Output of a DFT surrogate for materials that may not exist (not first-principles results)

[ML-r²SCAN, without spin-orbit coupling, over all directions] rhombohedral LiGaTi2O6 in R3: electron effective mass = 4 m₀
[ML-r²SCAN with HSE06's shift] non-crystalline Sb22Se5S73 (at.%) (remark: a learned potential made the glass; this method failed a lab check): estimated E_Tauc = 1.8 eV
[ML-PBEsol] cubic YScIn2 in Fm-3m: K0 = 69 GPa
[ML-r²SCAN+rVV10] Pm-3n Nb3Ge(100) on R-3m KPrO2(10-14) (remark: this method failed a lab check): interfacial work of separation = 1.5 J/m2